Surrogate-model predictions for possibly hypothetical materials:

[ML-r2SCAN] CMg5Pt2 [Immm]: CIELAB lightness L* = 78.8
[ML-r2SCAN+rVV10] Y6GeSn2Te3 [No. 12]: CIELAB lightness L* = 66.9
[ML-r2SCAN] Co5Si3 [No. 58]: CIELAB lightness L* = 76.1
[ML-r2SCAN] LaCu6Ga2 [No. 123]: CIELAB lightness L* = 83.4
[ML-r2SCAN] ScZn2B6Pd9Se3 [No. 12]: CIELAB lightness L* = 74.4
[ML-r2SCAN] Y6Mg3VB8Mo2 [No. 87]: CIELAB lightness L* = 73.8
[ML-r2SCAN] MnScIr3 [No. 160]: CIELAB lightness L* = 82.9
[ML-r2SCAN] Ti4PtC2 [No. 63]: CIELAB lightness L* = 73.1